{"formula": "CrP3O9", "sg": "C2/c", "xc": "ML-r2SCAN+U", "electron effective mass m* [m0]": 10.4}
{"formula": "C3Ti3Sn2O16", "sg": "Cm", "xc": "ML-r2SCAN+U", "electron effective mass m* [m0]": 3.3}
{"formula": "RuCuSr2O6", "sg": "P-4", "xc": "ML-r2SCAN meta-GGA", "electron effective mass m* [m0]": 2.53}
{"formula": "GdAl3(BO3)4", "sg": "R32", "xc": "ML-r2SCAN meta-GGA", "electron effective mass m* [m0]": 32}
{"formula": "Ca4NdO10B3", "sg": "Cm", "xc": "ML-r2SCAN+rVV10", "electron effective mass m* [m0]": 0.74}
{"formula": "BiZn4LaTeO6", "sg": "P1", "xc": "ML-r2SCAN+rVV10", "electron effective mass m* [m0]": 0.61}
{"formula": "Cr4O(AsO4)2", "sg": "P21/c", "xc": "ML-r2SCAN+U", "electron effective mass m* [m0]": 4.1}
{"formula": "Nb2Mn2Zn2O9", "sg": "P-3c1", "xc": "ML-r2SCAN+U", "electron effective mass m* [m0]": 1.61}
{"formula": "SmLaSiO5", "sg": "I4/mmm", "xc": "ML-r2SCAN meta-GGA", "electron effective mass m* [m0]": 1.18}
{"formula": "K2CeI2Br4", "sg": "C2/m", "xc": "ML-r2SCAN+rVV10", "electron effective mass m* [m0]": 48}
{"formula": "CsPuSnS3", "sg": "P21/m", "xc": "ML-r2SCAN+rVV10", "electron effective mass m* [m0]": 10.2}
{"formula": "SrSb2F10", "sg": "Cc", "xc": "ML-r2SCAN+rVV10", "electron effective mass m* [m0]": 1.61}
{"formula": "BaLaAuSeS2", "sg": "Cmcm", "xc": "ML-r2SCAN+rVV10", "electron effective mass m* [m0]": 0.87}
{"formula": "RaTe", "sg": "P4/n", "xc": "ML-HSE06 with spin-orbit coupling where it matters, over all directions", "electron effective mass m* [m0]": 0.40}
{"formula": "ZrCa2F8", "sg": "P2_1/m", "xc": "ML-r2SCAN meta-GGA", "electron effective mass m* [m0]": 11.0}
{"formula": "CdTiMg3O6", "sg": "Ibam", "xc": "ML-r2SCAN, without spin-orbit coupling, over all directions", "electron effective mass m* [m0]": 0.93}
{"formula": "USrRb2TeO3", "sg": "P-1", "xc": "ML-r2SCAN+rVV10", "electron effective mass m* [m0]": 6.2}
{"formula": "ZrLiCsBr6", "sg": "P-31c", "xc": "ML-r2SCAN+rVV10", "electron effective mass m* [m0]": 11.0}
{"formula": "In4GeSb2Te", "sg": "I-42m", "xc": "ML-r2SCAN+rVV10", "electron effective mass m* [m0]": 0.050}
{"formula": "Na2CsP", "sg": "Pmmn", "xc": "ML-r2SCAN+rVV10", "electron effective mass m* [m0]": 0.186}
{"formula": "ZrCr2YO6", "sg": "P2_1", "xc": "ML-r2SCAN meta-GGA", "electron effective mass m* [m0]": 4.7}
{"formula": "Na2TiPoS2", "sg": "Cmcm", "xc": "ML-r2SCAN+rVV10", "electron effective mass m* [m0]": 0.96}
{"formula": "RbHg2InSe4", "sg": "I-42m", "xc": "ML-HSE06 + spin-orbit coupling", "electron effective mass m* [m0]": 0.142}
{"formula": "CrInS2", "sg": "Cm", "xc": "ML-r2SCAN meta-GGA", "electron effective mass m* [m0]": 1.14}
{"formula": "CsTl2SiAgTe4", "sg": "Cm", "xc": "ML-r2SCAN+rVV10", "electron effective mass m* [m0]": 0.48}
{"formula": "Nb2NdKO7", "sg": "P4/mmm", "xc": "ML-r2SCAN meta-GGA", "electron effective mass m* [m0]": 0.50}
{"formula": "PbCdLi2S4", "sg": "Pmn2_1", "xc": "ML-r2SCAN+rVV10", "electron effective mass m* [m0]": 0.33}
{"formula": "BaNaTlF6", "sg": "P312", "xc": "ML-r2SCAN meta-GGA", "electron effective mass m* [m0]": 0.92}
{"formula": "K3Fr2F5", "sg": "C2/m", "xc": "ML-r2SCAN meta-GGA", "electron effective mass m* [m0]": 0.45}
{"formula": "Na5TcO4F2", "sg": "P2/m", "xc": "ML-r2SCAN meta-GGA", "electron effective mass m* [m0]": 7.2}
{"formula": "CsBa2Co2F11", "sg": "I-4m2", "xc": "ML-r2SCAN+U", "electron effective mass m* [m0]": 46}
{"formula": "Ba4SnAs4", "sg": "P42/nmc", "xc": "ML-r2SCAN+rVV10", "electron effective mass m* [m0]": 0.69}